an aluminum arsenide/Zn0.5Hg0.5S heterostructure grown on GaAs(110) was studied in ML-HSE06+SOC (remark: this method failed a lab check), where its band offset VBM(AlAs) − VBM(Hg0.5Zn0.5S) equals 0.6 eV.
Within ML-HSE06+SOC, a Cd0.625Zn0.375Se/cadmium sulfide heterostructure grown on InP(001) (remark: this method failed a lab check) is found to have a band offset VBM(Zn0.375Cd0.625Se) − VBM(CdS) of 0.6 eV.
an In0.0625Al0.5Ga0.4375As/Ga0.8125Al0.1875As heterostructure grown on GaAs(001) was studied in ML-HSE06+SOC (remark: this method failed a lab check), where its band offset VBM(In0.0625Al0.5Ga0.4375As) − VBM(Al0.1875Ga0.8125As) equals -0.1 eV.
Within ML-HSE06+SOC, a Ga0.375In0.625P/GaP0.4375As0.5625 heterostructure grown on InP(001) (remark: this method failed a lab check) is found to have a band offset VBM(In0.625Ga0.375P) − VBM(GaAs0.5625P0.4375) of -0.4 eV.
In0.875Al0.125P/In0.25Al0.75As on In0.3Ga0.7As(001) was studied in ML-HSE06+SOC (remark: this method failed a lab check), where its band offset VBM(In0.875Al0.125P) − VBM(In0.25Al0.75As) equals -0.1 eV.
Within ML-HSE06+SOC, a Ga0.625In0.375As/Si0.21875Ge0.71875Sn0.0625 heterostructure grown on Ge(110) (remark: this method failed a lab check) is found to have a band offset VBM(In0.375Ga0.625As) − VBM(Si0.21875Ge0.71875Sn0.0625) of -0.3 eV.
Within ML-HSE06+SOC, a Ga0.1875Al0.8125As/gallium arsenide heterostructure grown on Ge(001) (remark: this method failed a lab check) is found to have a band offset VBM(Al0.8125Ga0.1875As) − VBM(GaAs) of -0.5 eV.
In0.5625Al0.4375As/Al0.9375Ga0.0625As0.8125Sb0.1875 on InP(110) was studied in ML-HSE06+SOC (remark: this method failed a lab check), where its band offset VBM(In0.5625Al0.4375As) − VBM(Al0.9375Ga0.0625As0.8125Sb0.1875) equals 0.0 eV.